Estimates for ideal, clean interfaces

Task: estimate the surrogate r2SCAN+rVV10 result for a film of NbTe4(100) (P4/mcc) on Ag2GeS3(100) (Cmc21) (remark: this method failed a lab check: work of separation).
Answer: work per unit area to separate the interface into two free surfaces 0.36 J m-2

Q: What does surrogate r2SCAN+rVV10 give for a film of NiS(02-21) (R3m) on V3B2(100) (P4/mbm)?
A: The work per unit area to separate the interface into two free surfaces is 4.24 J m-2.

Task: estimate the surrogate r2SCAN+rVV10 result for P63/mmc NiAs(10-10) on I-43d Th3P4(110) (remark: this method failed a lab check: work of separation).
Answer: work per unit area to separate the interface into two free surfaces 1.64 J m-2

Q: What does surrogate r2SCAN+rVV10 give for a film of YAlO3(100) (Pnma) on HfSe3(10-1) (P21/m)?
A: The work per unit area to separate the interface into two free surfaces is 0.99 J m-2.

Task: estimate the surrogate r2SCAN+rVV10 result for a film of MoB(001) (I41/amd) on TaB2(0001) (P6/mmm).
Answer: work per unit area to separate the interface into two free surfaces 5.61 J m-2

Task: estimate the surrogate r2SCAN+rVV10 result for a film of Cu2HgGeS4(001) (I-42m) on CaO(100) (Fm-3m).
Answer: work per unit area to separate the interface into two free surfaces 0.74 J m-2

Q: What does surrogate r2SCAN+rVV10 give for a film of Pd3Sn(111) (Pm-3m) on NbSb2(10-1) (C2/m)?
A: The work per unit area to separate the interface into two free surfaces is 1.69 J m-2.

Task: estimate the surrogate r2SCAN+rVV10 result for I4/mmm TiAl3(101) on I4/mcm CuAl2(110).
Answer: work per unit area to separate the interface into two free surfaces 2.79 J m-2